Estimated by a model fitted to DFT

HfO2 [Pca21], S on O's site next to interstitial C
functional: surrogate HSE06
remark: shallow levels aren't counted
E(0/2-) - E_VBM: 3.87 eV